Predictions of a model fitted to DFT for possibly hypothetical materials (not first-principles results):

Within ML-PBEsol, the (103) facet of lanthanum boride LaB<sub>9</sub> (space group I-4m2, #119) is found to have a γ<sub>surf</sub> of 2.4 J/m².

The (104) facet of lanthanum iron copper germanide LaFeCu<sub>2</sub>Ge (space group P4/nmm, #129) was studied in ML-r²SCAN, where its γ<sub>surf</sub> equals 1.3 J/m².

Within ML-r²SCAN, the (2-1-12) facet of Na<sub>2</sub>HfTeO<sub>6</sub> (space group P-31c, #163) is found to have a γ<sub>surf</sub> of 0.9 J/m².

Within ML-r2SCAN+rVV10, the (10-11) facet of cesium thallium tin selenide Cs<sub>3</sub>TlSn<sub>4</sub>Se<sub>6</sub> (space group R3, #146) is found to have a γ<sub>surf</sub> of 0.3 J/m².